# Properties predicted by machine learning for real and hypothetical materials (not first-principles results)

When Cs$_{2}$HfTe$_{3}$O$_{12}$ [R$\bar{3}$m, #166] is calculated with ML-r2SCAN, the electron effective mass m* is 0.4 m_e.

We ran ML-r2SCAN on Ba$_{12}$Cl$_{5}$F$_{19}$ [P$\bar{6}$2m, #189] and found that its electron effective mass m* is 0.7 m_e.

When LuAg$_{3}$Sc$_{2}$Se$_{6}$ [C2/m, #12] is calculated with ML-r2SCAN, the electron effective mass m* is 1.0 m_e.

When In4Si2S5O5 [Pc] is calculated with ML-r²SCAN+rVV10, the electron effective mass m* is 0.4 m_e.